## Te(10-10) (P3121)/Bi12SiO20(110) (I23)
ML-r2SCAN+rVV10 results
remark: this method failed a lab check
work of separation: 0.3 J/m²

## sodium vanadium chloride NaVCl6 (Cc)
ML-r2SCAN results
electronic permittivity: 5.2

## Cr3B4 (Immm)
ML-r2SCAN, quasi-harmonic to first order results
mean linear thermal expansion at 300 K by r2SCAN: 6 10⁻⁶/K

## Ge(100) (Fd-3m) contacted by Hf(10-11) (P63/mmc)
ML-r2SCAN+rVV10 with HSE06 band edges results
remark: this method failed a lab check
electron barrier: 0.6 eV

## amorphous Sr17.2Hf16Si3.9Zr2O60.9
ML-r2SCAN results
remark: a learned potential made the glass
static dielectric constant: 14

## LaNiAs2 (P4/nmm), (112) surface
ML-RPBE results
adsorption energy of N by RPBE: 0.3 eV

## Cs5SnP3 (Pnma), O on P's site
ML-HSE06 results
remark: further charges may be stable
transition level above valence band (+1/0): 1.0 eV

## Sc9C2Bi3 (P-3m1)
ML-r2SCAN results
bulk modulus: 77 GPa